Properties predicted by machine learning for materials that may not exist:

## AlxGa1−xSb (x = 0.125)/In0.4375Ga0.5625As0.75P0.25 interface on a (001) GaSb substrate
ML-HSE06+SOC results
remark: this method failed a lab check
conduction band offset (In0.4375Ga0.5625As0.75P0.25 relative to Al0.125Ga0.875Sb): -0.78 eV

## InAs0.5P0.3125Sb0.1875/InxGa1−xAs (x = 0.9375) interface on a (110) InP substrate
ML-HSE06+SOC results
remark: this method failed a lab check
conduction band offset (In0.9375Ga0.0625As relative to InAs0.5P0.3125Sb0.1875): -0.18 eV

## Si1−xGex (x = 0.03125)/Si1−xGex (x = 0.28125) interface on a (110) Si0.75Ge0.25 substrate
ML-HSE06+SOC results
remark: this method failed a lab check
conduction band offset (Si0.71875Ge0.28125 relative to Si0.96875Ge0.03125): 0.13 eV

## GaP/MgSe interface on a (001) GaAs0.6875Sb0.3125 substrate
ML-HSE06+SOC results
remark: this method failed a lab check
conduction band offset (MgSe relative to GaP): 0.55 eV

## In0.125Al0.375Ga0.5P/In0.1875Ga0.8125As0.3125P0.6875 interface on a (001) In0.045Ga0.955As substrate
ML-HSE06+SOC results
remark: this method failed a lab check
conduction band offset (In0.1875Ga0.8125As0.3125P0.6875 relative to In0.125Al0.375Ga0.5P): 0.15 eV

## AlxGa1−xAs (x = 0.5625)/AlAs1−xPx (x = 0.875) interface on a (110) GaAs0.1875P0.8125 substrate
ML-HSE06+SOC results
remark: this method failed a lab check
conduction band offset (AlAs0.125P0.875 relative to Al0.5625Ga0.4375As): -0.21 eV

## InAs1−xSbx (x = 0.1875)/AlP1−xSbx (x = 0.6875) interface on a (001) InP substrate
ML-HSE06+SOC results
remark: this method failed a lab check
conduction band offset (AlP0.3125Sb0.6875 relative to InAs0.8125Sb0.1875): 0.94 eV

## Zn0.25Mg0.75S0.1875Se0.8125/InP interface on a (001) Hg0.6875Zn0.3125Se substrate
ML-HSE06+SOC results
remark: this method failed a lab check
conduction band offset (InP relative to Zn0.25Mg0.75S0.1875Se0.8125): -0.71 eV

## In0.5625Al0.0625Ga0.375As/InxGa1−xAs (x = 0.5625) interface on a (001) GaAs0.5625P0.4375 substrate
ML-HSE06+SOC results
remark: this method failed a lab check
conduction band offset (In0.5625Ga0.4375As relative to In0.5625Al0.0625Ga0.375As): -0.04 eV

## In0.1875Al0.125Ga0.6875N/InxAl1−xN (x = 0.25) interface on a (0001) GaN substrate
ML-HSE06+SOC results
remark: this method failed a lab check
conduction band offset (In0.25Al0.75N relative to In0.1875Al0.125Ga0.6875N): 0.45 eV

## Si1−xGex (x = 0.59375)/Ge interface on a (110) Ge substrate
ML-HSE06+SOC results
remark: this method failed a lab check
conduction band offset (Ge relative to Si0.40625Ge0.59375): 0.08 eV

## In0.1875Al0.125Ga0.6875N/AlxGa1−xN (x = 0.25) interface on a (0001) GaN substrate
ML-HSE06+SOC results
remark: this method failed a lab check
conduction band offset (Al0.25Ga0.75N relative to In0.1875Al0.125Ga0.6875N): 0.66 eV

## In0.8125Al0.1875As0.5P0.5/Cd0.6875Mg0.3125S0.75Te0.25 on GaSb(110)
ML-HSE06+SOC results
remark: this method failed a lab check
conduction band offset (Cd0.6875Mg0.3125S0.75Te0.25 relative to In0.8125Al0.1875As0.5P0.5): 0.28 eV

## InxAl1−xAs (x = 0.0625)/Hg0.5Zn0.5S0.75Se0.25 interface on a (001) Ge substrate
ML-HSE06+SOC results
remark: this method failed a lab check
conduction band offset (Hg0.5Zn0.5S0.75Se0.25 relative to In0.0625Al0.9375As): -1.04 eV

## InxGa1−xAs (x = 0.1875)/AlAs0.25P0.5Sb0.25 interface on a (001) GaAs substrate
ML-HSE06+SOC results
remark: this method failed a lab check
conduction band offset (AlAs0.25P0.5Sb0.25 relative to In0.1875Ga0.8125As): 0.14 eV

## In0.0625Ga0.9375As0.6875P0.3125/In0.0625Al0.9375As0.9375Sb0.0625 interface on a (001) AlAs substrate
ML-HSE06+SOC results
remark: this method failed a lab check
conduction band offset (In0.0625Al0.9375As0.9375Sb0.0625 relative to In0.0625Ga0.9375As0.6875P0.3125): 0.05 eV

## In0.25Ga0.75As0.5625P0.4375/In0.5Al0.3125Ga0.1875P on InAs(001)
ML-HSE06+SOC results
remark: this method failed a lab check
conduction band offset (In0.5Al0.3125Ga0.1875P relative to In0.25Ga0.75As0.5625P0.4375): 0.47 eV

## Si0.03125Ge0.96875/Si0.5Ge0.5 on Si(001)
ML-HSE06+SOC results
remark: this method failed a lab check
conduction band offset (Si0.5Ge0.5 relative to Si0.03125Ge0.96875): -0.20 eV

## In0.4375Ga0.5625As0.9375Sb0.0625/InxGa1−xP (x = 0.9375) interface on a (001) InAs substrate
ML-HSE06+SOC results
remark: this method failed a lab check
conduction band offset (In0.9375Ga0.0625P relative to In0.4375Ga0.5625As0.9375Sb0.0625): 0.39 eV

## Rh1−xGex (x = 0.90625)/Hg0.5625Zn0.4375S0.8125Te0.1875 interface on a (001) Ge substrate
ML-HSE06+SOC results
remark: this method failed a lab check
conduction band offset (Hg0.5625Zn0.4375S0.8125Te0.1875 relative to Rh0.09375Ge0.90625): -0.67 eV

## Zn0.3125Cd0.6875Se/InAs on GaP(001)
ML-HSE06+SOC results
remark: this method failed a lab check
conduction band offset (InAs relative to Zn0.3125Cd0.6875Se): -0.24 eV

## In0.125Ga0.875N/In0.25Al0.75N on ZnO(0001)
ML-HSE06+SOC results
remark: this method failed a lab check
conduction band offset (In0.25Al0.75N relative to In0.125Ga0.875N): 0.48 eV

## HgxZn1−xSe (x = 0.5)/InxAl1−xP (x = 0.5625) interface on a (001) InP substrate
ML-HSE06+SOC results
remark: this method failed a lab check
conduction band offset (In0.5625Al0.4375P relative to Hg0.5Zn0.5Se): 1.03 eV

## In0.8125Al0.0625Ga0.125Sb/Cd0.9375Mg0.0625Te on InSb(110)
ML-HSE06+SOC results
remark: this method failed a lab check
conduction band offset (Cd0.9375Mg0.0625Te relative to In0.8125Al0.0625Ga0.125Sb): 0.55 eV

## In0.625Al0.375As0.5625P0.4375/In0.1875Al0.8125As0.25Sb0.75 interface on a (001) In0.375Ga0.625Sb substrate
ML-HSE06+SOC results
remark: this method failed a lab check
conduction band offset (In0.1875Al0.8125As0.25Sb0.75 relative to In0.625Al0.375As0.5625P0.4375): 0.76 eV

## In0.875Ga0.125As0.4375P0.5625/In0.25Al0.75As0.75Sb0.25 interface on a (001) GaAs substrate
ML-HSE06+SOC results
remark: this method failed a lab check
conduction band offset (In0.25Al0.75As0.75Sb0.25 relative to In0.875Ga0.125As0.4375P0.5625): 0.50 eV

## InxGa1−xSb (x = 0.875)/AlSb interface on a (001) In0.6875Ga0.3125Sb substrate
ML-HSE06+SOC results
remark: this method failed a lab check
conduction band offset (AlSb relative to In0.875Ga0.125Sb): 0.70 eV

## In0.8125Al0.1875As/In0.125Ga0.875As on ZnS0.375Te0.625(110)
ML-HSE06+SOC results
remark: this method failed a lab check
conduction band offset (In0.125Ga0.875As relative to In0.8125Al0.1875As): -0.09 eV

## GaAs1−xSbx (x = 0.8125)/In0.125Al0.875As0.5Sb0.5 interface on a (001) AlSb substrate
ML-HSE06+SOC results
remark: this method failed a lab check
conduction band offset (In0.125Al0.875As0.5Sb0.5 relative to GaAs0.1875Sb0.8125): 0.50 eV

## AlAs0.25P0.75/Al0.375Ga0.625As on GaAs(001)
ML-HSE06+SOC results
remark: this method failed a lab check
conduction band offset (Al0.375Ga0.625As relative to AlAs0.25P0.75): 0.56 eV

## InAs/Hg0.25Zn0.25Cd0.0625Mg0.4375Se interface on a (001) InP substrate
ML-HSE06+SOC results
remark: this method failed a lab check
conduction band offset (Hg0.25Zn0.25Cd0.0625Mg0.4375Se relative to InAs): 0.45 eV

## InxAl1−xSb (x = 0.0625)/InP interface on a (001) InP substrate
ML-HSE06+SOC results
remark: this method failed a lab check
conduction band offset (InP relative to In0.0625Al0.9375Sb): -0.56 eV